# Surrogate-model predictions

compound & symmetry & theory & electrical resistivity at 300 K [micro-ohm cm] \\
\hline
TiV2Fe & Cm & ML-DFT-r2SCAN & 27 \\
Mo4GaC2 & Cmcm & ML-DFT-r2SCAN & 63 \\
La3Al2Sn2 & Immm & ML-PBEsol + spin-orbit coupling & 75 \\
Hf₃P₂S₃ & P2₁/m & ML-DFT-r2SCAN & 53 \\
ZrNiGe3 & Cmmm & ML-DFT-r2SCAN & 40 \\
BaZr₄As₄PbO₂ & Cmmm & ML-DFT-r2SCAN & 53 \\
BaSi₃ & P6₃/mmc & ML-DFT-r2SCAN & 26 \\
Mg3In2Ge3 & Pnma & ML-DFT-r2SCAN & 62 \\
ScBeAs & P6₃/mmc & ML-DFT-PBEsol & 19 \\
RbIr₄Al₃Sn & P4/nmm & ML-DFT-PBEsol & 20 \\
Ca2NiCu & R3m & ML-DFT-r2SCAN & 10 \\
Ag₆Bi₄Pd₃Pb₈ & P3̄m1 & ML-DFT-r2SCAN & 48 \\
La₃Sc₃Ti₂S₁₂ & P1 & ML-DFT-PBEsol & 131 \\
NiRh₄Ge₂ & R3̄m & ML-DFT-PBEsol & 9 \\
HoMgIn & P6̄2m & ML-DFT-r2SCAN & 34 \\
Lu₃SnSe₂ & Immm & ML-DFT-r2SCAN & 24 \\
NiGa₃ & Cmmm & ML-DFT-PBEsol & 14 \\
Ca₃Y₇Cd₃Sb₃Pd₃ & P6₃mc & ML-DFT-r2SCAN & 110 \\
Ru₃OsB₄ & Im3̄m & ML-DFT-r2SCAN & 8 \\
CaRhSn₃ & I4mm & ML-DFT-r2SCAN & 32 \\
Y2Si & Cmcm & ML-DFT-PBEsol & 97 \\
In₁₃Ge₄Bi₆ & P1 & ML-PBEsol + spin-orbit coupling & 94 \\
GaFe₈CoN₇ & Imm2 & ML-DFT-r2SCAN & 98 \\
Hf2Te3 & C2/m & ML-DFT-r2SCAN & 107 \\